Estimates, from a fitted model

For each compound: ML-estimated a-axis lattice constant [Å]; ML-estimated formation enthalpy per atom [eV/atom]; ML-estimated polycrystalline Young's modulus [GPa]; ML-estimated thermal conductivity κ [W/(cm K)]
Mn₂NiO₃ (R3̄m, #166) 3.88 -1.8 170 0.079
Ba₈Cu₃.₆₈Ge₄₂.₃₂ (Pm3̄n, #223) 11.1 -0.29 74 0.086
Yb₂Cu₄P₃ (P6̄2m, #189) 6.4 -0.77 128 0.078
Nb₃BrCl₆ (Pa3̄, #205) 9.3 -1.4 42.0 0.0151
Pr₃P₆Pd₂₀ (Fm3̄m, #225) 8.4 -0.75 121 0.157
Ba₃Si₂Te₆ (P3̄1c, #163) 10.0 -1.2 32.3 0.0089
YFe1.66Mn0.34Ge2 (I4/mmm) 4.07 -0.53 130 0.061
Ca₂In₃Ni (P6/mmm, #191) 7.1 -0.47 74 0.284
SrNa(ReO₄)₃ (P6₃/m, #176) 8.8 -2.0 42.9 0.0147
Cd₄₁Rh₈ (R3̄, #148) 10.1 -0.15 88 0.274
Zr₃Ti₂Cu₃ (P6₃/mcm, #193) 4.05 -0.13 122 0.150
B₂Co₂OPr (I4/mmm, #139) 4.36 -1.1 224 0.153
Li₀.₉Rb₀.₁GaSe₂ (I4̄2d, #122) 6.03 -1.1 46.4 0.0326
Fe0.8Co0.2 (Fm-3m) 4.26 -0.04 205 0.80
LaPPd₃ (Pm3̄m, #221) 4.68 -1.0 108 0.144
ScRh₄P₂ (P4₂/mnm, #136) 8.0 -1.0 196 0.073
Cl₂O₁₂Sm₇ (P6̄, #174) 8.3 -3.3 129 0.0208
EuMn₂Bi₂ (P3̄m1, #164) 4.65 -0.41 53 0.0344
SrCaP₂Pd₂ (P3̄m1, #164) 4.21 -1.1 104 0.240
KNdO₂ (R3̄m, #166) 3.60 -2.9 115 0.0405
KCdCu₂F₇ (Fd3̄m, #227) 9.3 -2.3 66 0.0161
Si₆CrAl₆ (P6/mmm, #191) 6.12 -0.12 161 0.180
NiCaSbF (P4/nmm, #129) 4.05 -1.8 74 0.097
Ba₃Ru₄Pb₁₃ (Pm3̄n, #223) 9.3 -0.23 54 0.0452